Approximate values from a learned model for real and hypothetical materials.

Q: What does ML-r2SCAN+rVV10 give for a cubic CaO(100)/rhombohedral Bi2Te3(0001) junction (remark: this method failed a lab check)?
A: The work of separation W_sep is 0.33 J m-2.